| Crystal | Space group | Theory | Bulk resistivity at room temperature [μΩ·cm] |
|---|---|---|---|
| monoclinic PtCdPd | C2/m | ML-r2SCAN | 7.0 |
| orthorhombic Co3Ge | Amm2 | ML-r2SCAN | 24.1 |
| orthorhombic Co2Ge | Pnma | ML-r2SCAN | 40.2 |
| orthorhombic Ti3IB | Cmcm | ML-r2SCAN | 65 |
| trigonal InAu4Ca | P-3m1 | ML-PBEsol + spin-orbit coupling | 23.8 |
| orthorhombic Ga4Y3Ge4 | Immm | ML-r2SCAN | 48 |
| orthorhombic Ti3B3N | Cmcm | ML-r2SCAN | 37.6 |
| tetragonal Al8Cu4Hf | I4/mmm | ML-PBEsol | 16.8 |